# Properties predicted by machine learning for possibly hypothetical materials (not calculations)

Nb0.87N0.13 glass (2.321 g/cm3) by ML-r²SCAN (remark: a learned potential made the glass) -> static dielectric constant ε0 17
La0.64Mg0.27Si0.09Ox glass by ML-r²SCAN (remark: a learned potential made the glass) -> static dielectric constant ε0 21
amorphous Si87N9B4 at 2.330 g/cm³ by ML-r²SCAN (remark: a learned potential made the glass) -> static dielectric constant ε0 17
amorphous Sn55Ga24Cu21 oxide by ML-r²SCAN (remark: a learned potential made the glass) -> static dielectric constant ε0 14
Al0.47Mg0.3Ta0.23Ox glass by ML-r²SCAN (remark: a learned potential made the glass) -> static dielectric constant ε0 12
amorphous Nb92Bi8 oxide by ML-r²SCAN (remark: a learned potential made the glass) -> static dielectric constant ε0 25
silicon boron oxynitride glass (Si0.63B0.37O0.709N0.738) by ML-r²SCAN (remark: a learned potential made the glass) -> static dielectric constant ε0 5.4
Ti0.73Hf0.24Ta0.03Ox glass by ML-r²SCAN (remark: a learned potential made the glass) -> static dielectric constant ε0 27
yttrium hafnium aluminum oxynitride glass (Y0.6Hf0.2Al0.2O0.734N0.577) by ML-r²SCAN (remark: a learned potential made the glass) -> static dielectric constant ε0 19
SiNH glass (atomic ratio Si:N:H = 43:32:25, 2.310 g/cm3) by ML-r²SCAN (remark: a learned potential made the glass) -> static dielectric constant ε0 8
Zr0.55Ti0.41Ba0.04Ox glass by ML-r²SCAN (remark: a learned potential made the glass) -> static dielectric constant ε0 25
Ga0.74Sn0.22Al0.04Ox glass by ML-r²SCAN (remark: a learned potential made the glass) -> static dielectric constant ε0 12